Estimates, from a fitted model

# ML-estimated band gap [eV]; ML-estimated mean atomic volume [Å³/atom]
Rb2NaTiCl6, 2.2 26.9
Ca3MgSb2O9, 4.5 12.01
Rb2Sr3C3O9F2, 6.4 15.42
WSe1.4S0.6, 1.7 19.58
Li3TaB0.0608Eu0.0152O4.115, 4.9 9.45
LaBaTeO, 2.0 28.3
Sn3Ag2Ge2Se8, 1.2 25.4
Nb2Tl3CuO12, 2.2 13.11
CaH2O1.8S0.2, 5.4 11.50
Ba2Cs2Hf2As6Si, 0.8 31.4
Eu2Bi2Te5SeO22, 2.8 14.38
TlSbSi2S6, 2.4 24.3
Si0.26W0.74S1.7Se0.3 (P-6m2, No. 187), 1.9 19.37
Zn2SnS4, 2.6 22.3
MnGa2Se0.8S3.2, 3.3 22.3
AgBPbS3 (P2_1/c, No. 14), 2.1 20.5